Estimates, from a fitted model

ML-estimated melting temperature (AgTe2): 785 K